ML-r²SCAN+rVV10 gives amorphous Au69Hf22Ta9 oxynitride with 22% N (remark: a learned potential made the glass) a mass density of 9.7 g/cm³. ML-r2SCAN meta-GGA gives Fe<sub>66</sub>B<sub>23</sub>Ni<sub>11</sub> metallic glass (remark: a learned potential made the glass) a mass density of 7.4 g/cm³. ML-r²SCAN+rVV10 predicts that amorphous Si56Al29Y15 oxynitride with 88% N (remark: a learned potential made the glass) has a mass density of 3.5 g/cm³. ML-r²SCAN+rVV10 predicts that amorphous Hf84La11Ge5 oxide (remark: a learned potential made the glass) has a mass density of 8.8 g/cm³. ML-r²SCAN+rVV10 gives a-S<sub>48</sub>Ge<sub>28</sub>As<sub>24</sub> (remark: a learned potential made the glass) a mass density of 3.5 g/cm³. ML-r²SCAN+rVV10 gives a-TiO<sub>2</sub>-SiO<sub>2</sub>-Ta<sub>2</sub>O<sub>5</sub>-Y<sub>2</sub>O<sub>3</sub> (molar ratio 72.1:18.6:4.9:4.4) (remark: a learned potential made the glass) a mass density of 4.2 g/cm³. ML-r²SCAN+rVV10 gives amorphous Si92Y4Al4 oxynitride with 62% N (remark: a learned potential made the glass) a mass density of 3.0 g/cm³. ML-r²SCAN+rVV10 predicts that a-TeO<sub>2</sub>-Al<sub>2</sub>O<sub>3</sub>-HfO<sub>2</sub> (molar ratio 52.4:22:25.6) (remark: a learned potential made the glass) has a mass density of 5.6 g/cm³.